Calculated results with some random noise added

Hf on Zr's site next to Ti on Zr's site in monoclinic ZrO2 (P21/c) was studied in approximate HSE06 hybrid DFT, where its (+1/0) level relative to the valence band maximum equals 0.03 eV. In on Ga's site next to a vacancy of O in beta-Ga2O3 (C2/m) was studied in approximate HSE06 hybrid DFT, where its (+2/0) level relative to the valence band maximum equals 2.98 eV. The Al-F pair (Al_Hf–F_O) in hafnium zirconate (Pc, #7) (alloy with ordered site occupancy) was studied in approximate HSE06 hybrid DFT, where its (+1/0) level relative to the valence band maximum equals 0.95 eV. Hf on Al's site next to Zr on Al's site in alpha-Al2O3 (R-3c) was studied in approximate HSE06 hybrid DFT, where its (+2/+1) level relative to the valence band maximum equals 5.16 eV.